ML-r²SCAN predicts that Li4CTe2Se [P2/m, No. 10] has an E-modulus of 38.3 GPa.

ML-r2SCAN+rVV10 shifted to the HSE06 gap predicts that MgZnTe2 [R3m, No. 160] has a direct-transition absorption coefficient α(589 nm) of 0.1 per μm.

ML-r2SCAN shifted to the HSE06 gap gives LaS2F [C2/m, No. 12] a refractive index along the c axis at 589 nm of 2.27.

ML-r²SCAN predicts that LaRuGe [I41md] has a smallest eigenvalue of the unscreened plasma frequency tensor of 2.23 eV.